In place of calculations or measurements, all entries below give a machine-learned model's estimate of what the named method would yield. Some random noise has been added.

Going by ML-predicted HSE06, the binding energy of the added interstitial for Zn at an interstitial site trapped by the vacancy-centred ZnV cluster in silicon (remark: all defects neutral) should be 4.37 eV.
Note that the ML-predicted HSE06 defect binding energy (pair and separate parts all uncharged, positive means bound) for a single B interstitial in the first coordination shell of one P atom in place of a host Se atom in ZnSe is 3.11 eV.
System: Au(001) on rock salt-type TaC(001) with 1.3e15 atoms/cm² of F where the two meet (remark: not checked against measurements); functional: ML-predicted r2SCAN; relaxed work of separation (cost per unit area of detaching the film, with the impurity on the more favourable face): 0.3 J/m2.
[ML-predicted r2SCAN] The segregation energy (final minus initial energy as the dopant leaves the semiconductor interior for the best interface site) for Sr on Si(001) with C occupying one Si site at the interface (remark: an idealized interface) is -0.55 eV.
What does ML-predicted r2SCAN+rVV10 give for the relaxed adhesion energy (work per area to split the interface, minimized over which surface keeps the impurity) of the Cu(001)-on-V2C(111) (ζ-Fe2N structure) interface carrying 0.71 ML of H (remark: this method has passed no lab check, and failed one on pairs that react)? about 2.0 J/m².
The ML-predicted r2SCAN functional places the best-site segregation energy (interface minus semiconductor interior) for Pd2Ge (Fe2P type) on SiGe(001) with the Hf interstitial at the interface (remark: an idealized interface) at about -2.86 eV.
Result for Pt(001) bonded to delafossite-type PtCoO2(11-20) with Si impurities at 1.2e15 cm⁻² in between (remark: not checked against measurements), ML-predicted r2SCAN level, relaxed separation work: about 2.3 J/m2.
Going by ML-predicted r2SCAN, the interface segregation energy (referenced to the dopant inside the semiconductor, negative if the best interface site attracts it) for one Co atom in an interstitial position at the Pd2Ge/SiGe(001) interface (remark: an idealized interface) should be -2.00 eV.
Going by ML-predicted r2SCAN, the interfacial work of separation (both surfaces relaxed, impurity retained by the one that binds it more strongly) for RuAl(110) on Re-ended rhenium diboride-type ReB2(0001) with 2.9 O atoms per square nanometre trapped beneath the film (remark: not checked against measurements) should be 3.5 J/m².
If you need the minimum segregation energy (interface minus semiconductor interior, at the most favourable site) for a substitutional S atom where ZrSi (FeB type) meets Ge(001) (remark: an idealized interface), ML-predicted r2SCAN gives -3.5 eV.
The ML-predicted r2SCAN prediction for the interfacial segregation energy (energy at the preferred interface site, taking the semiconductor interior as zero) of the S-on-Ge substitution at the junction of Sb and Ge(110) (remark: an idealized interface) is -2.2 eV.
Within ML-predicted r2SCAN, the relaxed work of adhesion for the Au(111)/Mo-ended A15-type Mo3Si(001) junction incorporating 5.6e14 F atoms per square centimetre (remark: not checked against measurements) comes to about 0.8 J/m².
ML-predicted HSE06 | one Ag atom in an interstitial position and interstitial Sc side by side in Al2O3 (R-3c) | binding energy (neutral pair relative to its separate neutral parts, positive if bound) | 0.4 eV
The neutral-pair binding energy for the Cd_B substitutional defect and the V_N defect side by side in BN (F-43m), according to ML-predicted HSE06, is 7.6 eV.
For the incremental binding energy (separate cluster and interstitial minus the combined complex, all neutral) for an extra Ta atom between lattice sites added to the Mg3V complex in Ge, the ML-predicted HSE06 value is 2.9 eV.
If ML-predicted r2SCAN+rVV10 is used for Rh(111) bonded to ZrO2(-111) (baddeleyite structure) with Cl at 1/3 monolayer coverage in between (remark: this method failed a lab check: a work of adhesion's change between two substrates), the resulting work of separation (relaxed, with the impurity staying on whichever surface gives the lower energy) is 0.49 J/m².
